Estimated by a model fitted to DFT

a monoclinic Ta6S(001)/tetragonal CuAu(101) junction was studied in ML-r2SCAN+rVV10, where its work of separation (WoS) equals 4.1 J m-2. Within ML-r2SCAN+rVV10, P-6m2 MoP(10-11) on R-3m RbDyO2(0001) (remark: this method failed a lab check: work of separation) is found to have a work of separation (WoS) of 0.4 J m-2. a hexagonal strontium(0001)/trigonal magnesium iodide (0001) junction was studied in ML-r2SCAN+rVV10 (remark: this method failed a lab check: work of separation), where its work of separation (WoS) equals 0.3 J m-2. a hexagonal Ti2InN(0001)/orthorhombic K2PtS2(011) junction was studied in ML-r2SCAN+rVV10 (remark: this method failed a lab check: work of separation), where its work of separation (WoS) equals 2.1 J m-2. Within ML-r2SCAN+rVV10, a cubic cadmium sulfide (110)/B1 lithium fluoride (100) junction is found to have a work of separation (WoS) of 0.3 J m-2. Within ML-r2SCAN+rVV10, P42/mnm TaO2(110) on Pm-3n V3Sb(100) is found to have a work of separation (WoS) of 2.5 J m-2. Within ML-r2SCAN+rVV10, a tetragonal dinickel boride (211)/hexagonal ruthenium(0001) junction is found to have a work of separation (WoS) of 4.8 J m-2. Within ML-r2SCAN+rVV10, an orthorhombic lanthanum yttrium oxide (110)/hexagonal potassium phosphide (10-10) junction is found to have a work of separation (WoS) of 0.8 J m-2. Pm-3m Ni3Si(111) on R-3m Tl2O(0001) was studied in ML-r2SCAN+rVV10 (remark: this method failed a lab check: work of separation), where its work of separation (WoS) equals 1 J m-2. Within ML-r2SCAN+rVV10, Fd-3m Bi2Ru2O7(111) on R-3m Sb2Te3(0001) (remark: this method failed a lab check: work of separation) is found to have a work of separation (WoS) of 0.6 J m-2. a body-centered cubic vanadium(110)/hexagonal cadmium sulfide (10-10) junction was studied in ML-r2SCAN+rVV10 (remark: this method failed a lab check: work of separation), where its work of separation (WoS) equals 2.2 J m-2. a face-centered cubic platinum(100)/cubic rubidium selenide (110) junction was studied in ML-r2SCAN+rVV10 (remark: this method failed a lab check: work of separation), where its work of separation (WoS) equals 1.4 J m-2. a tetragonal chromium dioxide (110)/face-centered cubic gold(110) junction was studied in ML-r2SCAN+rVV10, where its work of separation (WoS) equals 1.3 J m-2. Pbcn FeAl3Si2(001) on Pnma BaCeO3(010) was studied in ML-r2SCAN+rVV10 (remark: this method failed a lab check: work of separation), where its work of separation (WoS) equals 2.4 J m-2. a cubic YMg(100)/cubic Ir3Ge7(100) junction was studied in ML-r2SCAN+rVV10, where its work of separation (WoS) equals 3.3 J m-2. C2/m Ta2Te3(20-1) on P-3m1 La2O3(0001) was studied in ML-r2SCAN+rVV10 (remark: this method failed a lab check: work of separation), where its work of separation (WoS) equals 0.4 J m-2. a tetragonal dititanium nitride (110)/tetragonal tantalum dioxide (100) junction was studied in ML-r2SCAN+rVV10, where its work of separation (WoS) equals 2.6 J m-2. Within ML-r2SCAN+rVV10, an orthorhombic zinc germanium nitride (010)/rhombohedral ferric oxide (01-12) junction is found to have a work of separation (WoS) of 2.7 J m-2. Within ML-r2SCAN+rVV10, F-43m AlAs(110) on I-42d ZnGeAs2(101) is found to have a work of separation (WoS) of 0.9 J m-2. a cubic aluminum phosphide (111)A/rhombohedral SmSI(0001) junction was studied in ML-r2SCAN+rVV10, where its work of separation (WoS) equals 0.5 J m-2. Within ML-r2SCAN+rVV10, an A15 tungsten(110)/Nowotny–Juza lithium zinc nitride (110) junction (remark: this method failed a lab check: work of separation) is found to have a work of separation (WoS) of 3.6 J m-2. iridium(111) on a magnesium aluminate (001) substrate was studied in ML-r2SCAN+rVV10 (remark: this method failed a lab check: a work of adhesion's change between two substrates), where its interfacial cleavage energy equals 0.9 J m-2. a tetragonal Nb4O5(101)/trigonal lanthanum oxide (0001) junction was studied in ML-r2SCAN+rVV10 (remark: this method failed a lab check: work of separation), where its work of separation (WoS) equals 1.8 J m-2. Within ML-r2SCAN+rVV10, a ζ-Fe2N-type divanadium carbide (010)/corundum-type Mg4Nb2O9(0001) junction (remark: this method failed a lab check: work of separation) is found to have a work of separation (WoS) of 1.9 J m-2.